Estimated by a model fitted to DFT

We ran ML-predicted r²SCAN+rVV10 on P63/mmc Ta4AlC3(0001) on I4/mcm Hf2Ge(112) and found that its work of separation W_sep is 4.27 J m-2.

When hexagonal Ti2AlC(0001) on top of cubic RuS2(100) is calculated with ML-predicted r²SCAN+rVV10 (remark: this method failed a lab check: work of separation), the work of separation W_sep is 3.83 J m-2.

When I41/amd TbVO4(100) on F-43m AgI(110) is calculated with ML-predicted r²SCAN+rVV10, the work of separation W_sep is 0.45 J m-2.

We ran ML-predicted r²SCAN+rVV10 on cubic ZrN(100) on top of rhombohedral NaLuS2(0001) (remark: this method failed a lab check: work of separation) and found that its work of separation W_sep is 0.59 J m-2.

When cubic Mo3Si(110) on top of orthorhombic BiInO3(010) is calculated with ML-predicted r²SCAN+rVV10 (remark: this method failed a lab check: work of separation), the work of separation W_sep is 2.67 J m-2.

When P-6m2 WN(10-10) on P-3m1 PtTe2(0001) is calculated with ML-predicted r²SCAN+rVV10, the work of separation W_sep is 0.55 J m-2.

When orthorhombic MgB4(001) on top of triclinic HfZrO4(110) [baddeleyite (110)] is calculated with ML-predicted r²SCAN+rVV10, the work of separation W_sep is 1.59 J m-2.

We ran ML-predicted r²SCAN+rVV10 on tetragonal AgGaS2(110) on top of cubic GaP(110) and found that its work of separation W_sep is 0.86 J m-2.

When CuPd(110) on a rock salt-structured LiF(001) substrate is calculated with ML-predicted r²SCAN+rVV10 (remark: this method failed a lab check: a work of adhesion's change between two substrates), the work of separation W_sep is 0.44 J m-2.

We ran ML-predicted r²SCAN+rVV10 on hexagonal Zr5Si3(10-11) on top of SnSe(100) [Pnma] (remark: this method failed a lab check: work of separation) and found that its work of separation W_sep is 1.93 J m-2.

When rhombohedral Ni3Se2(10-11) on top of orthorhombic Pt2Ge3(100) is calculated with ML-predicted r²SCAN+rVV10, the work of separation W_sep is 1.63 J m-2.

We ran ML-predicted r²SCAN+rVV10 on P-3m1 SrMg2Sb2(0001) on P-3m1 HfS2(0001) and found that its work of separation W_sep is 0.44 J m-2.

When tetragonal Ni3P(100) on top of cubic KBr(110) is calculated with ML-predicted r²SCAN+rVV10 (remark: this method failed a lab check: work of separation), the work of separation W_sep is 0.58 J m-2.

We ran ML-predicted r²SCAN+rVV10 on trigonal Ta2C(0001) on top of W(100) [Pm-3n] and found that its work of separation W_sep is 5.86 J m-2.

When tetragonal NbAs(101) on top of cubic Mg2Sn(110) is calculated with ML-predicted r²SCAN+rVV10 (remark: this method failed a lab check: work of separation), the work of separation W_sep is 1.66 J m-2.

When Fm-3m Al(111) on Pnma LaInO3(110) is calculated with ML-predicted r²SCAN+rVV10 (remark: this method failed a lab check: work of separation), the work of separation W_sep is 1.66 J m-2.

We ran ML-predicted r²SCAN+rVV10 on tetragonal Pt3Ge(211) on top of orthorhombic SiSe2(010) (remark: this method failed a lab check: work of separation) and found that its work of separation W_sep is 0.69 J m-2.

We ran ML-predicted r²SCAN+rVV10 on Pnma BaSi2O5(100) on Fm-3m Na2O(111) and found that its work of separation W_sep is 0.59 J m-2.

When hexagonal Be(0001) on top of cubic Ni3Ge(110) is calculated with ML-predicted r²SCAN+rVV10, the work of separation W_sep is 4.34 J m-2.

We ran ML-predicted r²SCAN+rVV10 on P-3m1 Ti2O(0001) on F-43m AlAs(111)A (remark: this method failed a lab check: work of separation) and found that its work of separation W_sep is 2.93 J m-2.

When Zr(0001) on WSi2(110) (molybdenum disilicide structure) is calculated with ML-predicted r²SCAN+rVV10 (remark: this method has passed no lab check, and failed one on pairs that react), the work of separation W_sep is 4.17 J m-2.

When hexagonal Nb2GaC(0001) on top of cubic AgBr(100) is calculated with ML-predicted r²SCAN+rVV10 (remark: this method failed a lab check: work of separation), the work of separation W_sep is 2.24 J m-2.

When cubic NdHg(100) on top of trigonal Tm2O2S(01-11) is calculated with ML-predicted r²SCAN+rVV10 (remark: this method failed a lab check: work of separation), the work of separation W_sep is 2.21 J m-2.

When Cu3Au(111) on a C40-structured TaSi2(0001) substrate is calculated with ML-predicted r²SCAN+rVV10 (remark: this method has passed no lab check, and failed one on pairs that react), the work of separation W_sep is 3.4 J m-2.

When orthorhombic YGe3(001) on top of trigonal La2O3(0001) is calculated with ML-predicted r²SCAN+rVV10 (remark: this method failed a lab check: work of separation), the work of separation W_sep is 1.09 J m-2.

We ran ML-predicted r²SCAN+rVV10 on monoclinic BiVO4(11-1) on top of trigonal SnSe2(0001) and found that its work of separation W_sep is 0.3 J m-2.

We ran ML-predicted r²SCAN+rVV10 on Immm Na2PtO2(011) on P21/m V2O5(001) and found that its work of separation W_sep is 0.97 J m-2.

When Pm-3n Nb3Pt(111) on Fm-3m MgO(100) is calculated with ML-predicted r²SCAN+rVV10 (remark: this method failed a lab check: work of separation), the work of separation W_sep is 1.21 J m-2.

When orthorhombic NiSi(001) on top of cubic Ni(100) is calculated with ML-predicted r²SCAN+rVV10, the work of separation W_sep is 4.16 J m-2.

We ran ML-predicted r²SCAN+rVV10 on Im-3m Mo(111) on P-3m1 Rb2PtC2(10-10) (remark: this method failed a lab check: work of separation) and found that its work of separation W_sep is 0.59 J m-2.

When hexagonal ScB2(11-20) on top of hexagonal PtSn(10-10) is calculated with ML-predicted r²SCAN+rVV10, the work of separation W_sep is 2.79 J m-2.

When trigonal Ta2C(01-11) on top of rhombohedral CuInO2(01-12) is calculated with ML-predicted r²SCAN+rVV10 (remark: this method failed a lab check: work of separation), the work of separation W_sep is 2.38 J m-2.